Machine-learning estimates, not calculations

F-43m ZnTe(111)B on Fm-3m PbS(111) by estimated r2SCAN+rVV10 -> work of separation 0.64 J/m²
cubic Ba2MgWO6 (110) grown on tetragonal CoF2 (100) by estimated r2SCAN+rVV10 -> work of separation 1.59 J/m²
cubic Na2O (111) grown on trigonal Er2O2Se (0001) by estimated r2SCAN+rVV10 -> work of separation 0.91 J/m²
tetragonal WSi2 (110) grown on hexagonal Ti2AlC (0001) by estimated r2SCAN+rVV10 -> work of separation 4.93 J/m²
hexagonal Zr2InN (10-10) grown on hexagonal Dy (0001) by estimated r2SCAN+rVV10 -> work of separation 1.93 J/m²
Pnma CaTiO3(010) on Cmc21 Bi2GeO5(100) by estimated r2SCAN+rVV10 -> work of separation 1.59 J/m²
P4132 Mo3Al2C(100) on Im-3m Cr(100) by estimated r2SCAN+rVV10 -> work of separation 4.93 J/m²
cubic Rh (100) grown on orthorhombic Y3Ge5 (001) by estimated r2SCAN+rVV10 -> work of separation 3.96 J/m²
cubic HfRu (100) grown on cubic KMgF3 (100) by estimated r2SCAN+rVV10 (remark: this method failed a lab check: work of separation) -> work of separation 0.92 J/m²
orthorhombic SrIn2O4 (001) grown on tetragonal ThSiO4 (110) by estimated r2SCAN+rVV10 -> work of separation 1.5 J/m²
cubic HfIr3 (100) grown on cubic K2Pt (111) by estimated r2SCAN+rVV10 (remark: this method failed a lab check: work of separation) -> work of separation 1.67 J/m²
rhombohedral Pd20Te7 (01-12) grown on cubic Pd (100) by estimated r2SCAN+rVV10 -> work of separation 2.85 J/m²
hexagonal NiSb (10-10) grown on trigonal Co2AlSi2 (0001) by estimated r2SCAN+rVV10 -> work of separation 1.45 J/m²
tetragonal Hf3Te2 (001) grown on hexagonal NbN (10-11) by estimated r2SCAN+rVV10 -> work of separation 1.62 J/m²